Estimates from a network trained on simulations for known or invented materials:

Within ML-r²SCAN+rVV10, the (101) surface of Cd4ZnSe5 (space group I-4) is found to have a surface energy of 0.55 J/m2.

TiTeSe$_2$O$_8$ (space group No. 39) was studied in ML-HSE, where its estimated band gap equals 3.63 eV.

Nb$_2$Al$_2$CaSrO$_{10}$(010) (space group No. 7) was studied in ML-r²SCAN, where its ionization energy equals 6.50 eV.

non-crystalline 82SiO$_2$-9.3Al$_2$O$_3$-8.7TiO$_2$ (mol%) was studied in ML-r²SCAN (remark: a learned potential made the glass), where its static dielectric constant equals 4.68.

Fm-3m Fe3Si(110) on P4/mmm CuAu(001) was studied in ML-r²SCAN+rVV10 (remark: this method failed a lab check), where its work of separation equals 3.70 J/m².

Rh2Ge3O9 (space group C2/c) was studied in ML-r²SCAN, where its bulk modulus equals 250 GPa.

The (100) surface of MnFe7Ni2Sn2 (space group Imm2) was studied in ML-r²SCAN, where its work function equals 4.47 eV.

GeAsN3 (space group P21) was studied in ML-r²SCAN (remark: without LO-TO splitting), where its top optical phonon equals 1134 cm-1.